Surrogate-model predictions

* interface between Bi(0001) and BeO(10−10): ML-predicted r²SCAN+rVV10 (remark: this method failed a lab check: a work of adhesion's change between two substrates) interfacial cleavage energy 0.28 J/m2
* P-3m1 SiTe2(10-10) on Fm-3m MgSe(100): ML-predicted r²SCAN+rVV10 (remark: this method failed a lab check: work of separation) work of separation (WoS) 0.19 J/m2
* P-6m2 MoP(10-10) on Fm-3m AgBr(100): ML-predicted r²SCAN+rVV10 (remark: this method failed a lab check: work of separation) work of separation (WoS) 0.86 J/m2
* I41md NbP(101) on Pnma SnSe(100): ML-predicted r²SCAN+rVV10 (remark: this method failed a lab check: work of separation) work of separation (WoS) 1.07 J/m2
* fluorite-type DyH2(111)/monoclinic Ba2Bi2O5(100) interface: ML-predicted r²SCAN+rVV10 (remark: this method failed a lab check: work of separation) work of separation (WoS) 1.21 J/m2
* Pm-3m PdCu3(110) on Fd-3m C(100): ML-predicted r²SCAN+rVV10 (remark: this method failed a lab check: work of separation) work of separation (WoS) 2.7 J/m2
* P-3m1 MgBr2(0001) on Cmcm BaZnOS(001): ML-predicted r²SCAN+rVV10 work of separation (WoS) 0.23 J/m2
* cubic TiIr3(111)/tetragonal CuAl2(110) interface: ML-predicted r²SCAN+rVV10 work of separation (WoS) 4.93 J/m2
* tetragonal Sn(101)/hexagonal Nb2GaC(0001) interface: ML-predicted r²SCAN+rVV10 work of separation (WoS) 3.37 J/m2
* Pm-3m Ba3SnO(100) on Pnma CaSnO3(010): ML-predicted r²SCAN+rVV10 (remark: this method failed a lab check: work of separation) work of separation (WoS) 2.59 J/m2
* tetragonal NbAs(001)/hexagonal ZrB2(10-11) interface: ML-predicted r²SCAN+rVV10 work of separation (WoS) 4.08 J/m2
* orthorhombic InGaN2(010) [wurtzite (10-10)]/monoclinic SrNb2O6(101) interface: ML-predicted r²SCAN+rVV10 work of separation (WoS) 1.59 J/m2
* cubic ZrN(100)/tetragonal GeO2(100) interface: ML-predicted r²SCAN+rVV10 (remark: this method failed a lab check: work of separation) work of separation (WoS) 1.96 J/m2
* interface between Ir(001) and zinc blende-structured BN(110): ML-predicted r²SCAN+rVV10 (remark: this method failed its lab check) interfacial cleavage energy 2.48 J/m2
* monoclinic ZrSe3(001)/cubic Y2O3(110) interface: ML-predicted r²SCAN+rVV10 work of separation (WoS) 0.53 J/m2
* Fm-3m SrSe(100) on P42/mnm TiO2(100): ML-predicted r²SCAN+rVV10 work of separation (WoS) 0.72 J/m2
* orthorhombic NiGe(101)/hexagonal Ru2B3(10-10) interface: ML-predicted r²SCAN+rVV10 work of separation (WoS) 3.52 J/m2
* cubic Laves phase YNi2(111)/tetragonal AuI(001) interface: ML-predicted r²SCAN+rVV10 (remark: this method failed a lab check: work of separation) work of separation (WoS) 1.97 J/m2
* P63/m Nb3Te4(10-10) on Im-3m Fe(110): ML-predicted r²SCAN+rVV10 work of separation (WoS) 1.9 J/m2
* cubic Laves phase ZrW2(110)/CsCl-type HoHg(110) interface: ML-predicted r²SCAN+rVV10 work of separation (WoS) 3.42 J/m2
* L12 ScRh3(110)/tetragonal Ba2ZrO4(001) interface: ML-predicted r²SCAN+rVV10 (remark: this method failed a lab check: work of separation) work of separation (WoS) 1.21 J/m2
* B1 KI(110)/ferroelectric orthorhombic HfO2(110) interface: ML-predicted r²SCAN+rVV10 work of separation (WoS) 0.71 J/m2
* orthorhombic AgCuS(010)/monoclinic InTaO4(010) interface: ML-predicted r²SCAN+rVV10 work of separation (WoS) 0.72 J/m2
* hexagonal Dy(0001)/rhombohedral Al2O3(0001) interface: ML-predicted r²SCAN+rVV10 (remark: this method failed a lab check: work of separation) work of separation (WoS) 2.11 J/m2